We used a machine-learned model to estimate what the named method would give for every value below; these are not calculations or measurements. Some random noise has been added.

Using ML-predicted HSE06 hybrid DFT, we find that the binding energy of the complex for neutral defects (energy cost of separating the pair) for the Co_{B}–As_{B} complex in c-boron nitride is 1.2 eV.
The E_bind for neutral defects (positive = bound) obtained with ML-predicted HSE06 hybrid DFT for a C-for-As substitution adjacent to a La-for-Al substitution (CAs–LaAl) in zinc-blende aluminum arsenide is 1.2 eV.
The short answer is that the ML-predicted HSE06 hybrid DFT binding energy Eb (neutral pair from neutral constituents, positive if bound) for the F–O complex (F_O–Oᵢ) in rhombohedral perovskite LaAlO₃ is 3.8 eV.
ML-predicted HSE06 hybrid DFT | substitutional Au on the B site next to substitutional F on the N site (AuB–FN) in h-boron nitride (No. 194) | binding energy (positive if they attract) (between neutral defects) | about 7.7 eV
ML-predicted HSE06 hybrid DFT predicts the pairing energy (neutral pair from neutral constituents, energy cost of separating the pair) for a vacancy of Be next to Sc on Be's site in wurtzite BeO (P63mc) to be 6.74 eV.
In ML-predicted HSE06 hybrid DFT, the pairing energy (neutral pair from neutral constituents, energy cost of separating the pair) associated with the F(O)–Na(Zr) pair in baddeleyite (zirconium(IV) oxide) is about 5.13 eV.
In the ML-predicted HSE06 hybrid DFT description of S in an interstitial position adjacent to Na in an interstitial position (S_i–Na_i) in alpha-aluminum oxide, the binding energy (positive if they attract) (between neutral defects) is 4.5 eV.
[ML-predicted HSE06 hybrid DFT] The pair binding energy (neutral pair from neutral constituents, positive means attraction) for the F_O-Agᵢ associate in monoclinic HfO₂ (P2₁/c) is 0.6 eV.
Modelling the H–B complex (H_N–B_i) in wurtzite AlN (P6_3mc) with ML-predicted HSE06 hybrid DFT, one finds that the binding energy (neutral defects, positive means attraction) is 2.8 eV.
